Machine-learning estimates, not calculations

4H-SiC in P6_3mc, F replacing C next to In replacing C by ML-estimated HSE → complex binding energy for EF at the CBM (positive if bound) 1.67 eV
polar orthorhombic HfO2 in Pca2_1, F replacing O next to Li in an interstitial position by ML-predicted HSE (remark: shallow levels aren't counted) → trap level Et − Ev (2-/3-) 5.97 eV